Predictions of a model fitted to DFT for possibly hypothetical materials (not first-principles results):

rhombohedral Li2Ba2SnTe [#166], neutral Te vacancy, Te-rich / ML-r²SCAN+rVV10 / defect formation energy 4.50 eV
monoclinic Ni3PtGe4 [#11], neutral Pt vacancy, Pt-rich / ML-r2SCAN meta-GGA / defect formation energy 1.96 eV